Estimates for ideal, clean interfaces

cubic ZnSe(100) grown on tetragonal InGaAs2(100) [zincblende (110)]
functional: surrogate r2SCAN+rVV10
separation work: 0.5 J m-2

Pnnm CrB4(100) on R-3m Bi4Se3(0001)
functional: surrogate r2SCAN+rVV10
separation work: 2.1 J m-2